Estimated by a model fitted to DFT

Calculations on migration of interstitial Ni in C (Fd-3m) (diamond-cubic, charge +2) with ML-estimated r2SCAN yield an activation energy for migration of 1.11 eV.
With surrogate r2SCAN, we obtain for In_C bound to a nearest-neighbour C vacancy carrying total charge -1 in SiC (3C) a migration energy of 6.19 eV.
With ML-estimated r2SCAN, we obtain for vacancy-mediated Ta diffusion in TiO2 (I41/amd) (anatase, on Ti's site, paired with a vacancy of Ti, charge -3) a long-range migration barrier of 2.77 eV.
With estimated r2SCAN, we obtain for I_i, q = -1 in HfO2 (monoclinic) a migration enthalpy of 1.91 eV.
With ML-estimated r2SCAN, we obtain for Nb migration by the interstitial mechanism in SnO (P4/nmm) (tetragonal, charge 0) a migration barrier of 0.93 eV.
With estimated r2SCAN, we obtain for Co_int(0) in Al2O3 (R-3c) (corundum) a migration barrier of 1.77 eV.
Calculations on Au in interstitial configuration [-1] in YF3 (Pnma) (orthorhombic) with ML-estimated HSE06 yield a migration barrier of 0.91 eV.
With surrogate r2SCAN, we obtain for substitutional As on the O sublattice diffusing with a O vacancy carrying total charge +1 in ZnO (wurtzite) a kinetic barrier to long-range diffusion of 1.83 eV.
With surrogate r2SCAN, we obtain for F_S with a neighbouring V_S in the +1 charge state in ZnS (F-43m) (zinc-blende) a rate-limiting migration barrier of 2.43 eV.
Calculations on W(Ga) diffusing via V(Ga), q = 0 in zinc-blende GaP with surrogate HSE06 yield an energy barrier for diffusion (excluding formation) of 2.55 eV.
Calculations on Cd_B + V_B complex in charge state +2 in BAs (F-43m) (zinc-blende) with surrogate r2SCAN yield a migration barrier of 3.37 eV.
With ML-predicted HSE06, we obtain for interstitial Ti carrying total charge +1 in MgO (rock-salt) a migration barrier of 0.95 eV.
With ML-predicted HSE06, we obtain for the Br interstitial, q = +1 in LiTaO3 (rhombohedral) a migration barrier of 1.14 eV.
Calculations on the 0 state of Ta_Cd + V_Cd complex in CdTe (F-43m) (zinc-blende) with surrogate r2SCAN yield a hopping barrier for long-range diffusion of 1.5 eV.
Calculations on Cl atom at an interstitial site with charge +3 in Y3Al5O12 (garnet) with surrogate HSE06 yield an energy barrier for diffusion (excluding formation) of 1.87 eV.
Calculations on Cl(O) diffusing via V(O), q = +3 in La2O3 (hexagonal) with ML-HSE06 yield a hopping barrier for long-range diffusion of 1.31 eV.